# ML estimates

crystal & symmetry & case & theory & remark & result \\
\hline
trigonal Sr2Zn2O2SeS & P3m1 & substitutional fluorine on the oxygen site (F_O), growth conditions giving the lowest defect formation energy & ML-r²SCAN with HSE06 band edges & further charges may be stable & ΔH_f (E_F = E_VBM + E_g/2) 0.52 eV \\
hexagonal LaGeAsO6 & P-6c2 & - & ML-r²SCAN and HSE06 & - & static dielectric constant 12.6 \\